Estimates for ideal, clean interfaces

crystal & functional & remark & work of separation [J m-2] \\
\hline
monoclinic MoO₂ (10-1) grown on Li₂O (111) & estimated r2SCAN+rVV10 & this method failed a lab check: work of separation & 0.6 \\